A machine-learned model estimated all of the following values to approximate the stated functional; they are not calculations or measurements. Some random noise has been added.

The surrogate r2SCAN functional places the interfacial work of separation for a layer of tantalum (110) on a substrate of TiO2-terminated strontium titanate (001) with C impurities at 5.9e14 cm⁻² sandwiched between them (remark: not checked against measurements) at 2.49 J/m^2.
The predicted work of separation (relaxed, with the impurity staying on whichever surface gives the lower energy) for copper (001) bonded to tantalum(V) nitride (110) with 7.1 atoms of C per square nanometre in between (remark: not checked against measurements), using surrogate r2SCAN, is 0.66 J/m^2.
With the surrogate r2SCAN functional, the film-substrate work of separation (including relaxation, with the impurity remaining on the surface where it is more stable) for tungsten (110) on TaN-terminated tungsten carbide-type tantalum nitride (101̄1) with 11.1 O atoms per square nanometre where the two meet (remark: not checked against measurements) works out to 1.7 J/m^2.
The relaxed adhesion energy (work per area to split the interface, minimized over which surface keeps the impurity) for an overlayer of gold (111) on Mo-terminated molybdenum diboride (0001) with 5.5 Al atoms per square nanometre at the buried interface (remark: not checked against measurements), according to surrogate r2SCAN, is 2.9 J/m^2.
Density functional theory with surrogate r2SCAN puts the relaxed work of separation (impurity left on the energetically preferred surface) for an overlayer of copper (111) on baddeleyite-type hafnium oxide (1̄11) with C impurities at 9.2e14 cm⁻² at the buried interface (remark: not checked against measurements) at 0.1 J/m^2.
The surrogate r2SCAN value of the work of adhesion (energy per area to part the interface into relaxed surfaces, leaving the impurity where the energy is lower) for a layer of CuAu (101) on a substrate of 4H-type silicon carbide (112̄0) with 0.12 ML of O sandwiched between them (remark: not checked against measurements) is 2.0 J/m^2.
Evaluating the film-substrate work of separation (including relaxation, with the impurity remaining on the surface where it is more stable) for the nickel monoaluminide (110)/nickel monosilicide (111) interface after the addition of 7.0e14 B atoms per square centimetre (remark: not checked against measurements) with surrogate r2SCAN gives 2.5 J/m^2.
Density functional theory with surrogate r2SCAN puts the work of adhesion (energy per area to part the interface into relaxed surfaces, leaving the impurity where the energy is lower) for an interface holding P at a coverage of 0.17 ML between niobium (110) and YLF (101) (remark: not checked against measurements) at 0.60 J/m^2.
Going by surrogate r2SCAN+rVV10, the relaxed separation work for the nickel (111)-on-N-terminated ditantalum nitride (112̄1) interface carrying a sheet density of 4.9e14 Al atoms per cm² (remark: this method has passed no lab check, and failed one on pairs that react) should be 2.5 J/m^2.
